formula; symmetry; case; theory; frequency below which heat is carried (50%) [cm-1]
NiVO3F; P-1; at 300 kelvin; ML-r²SCAN; 81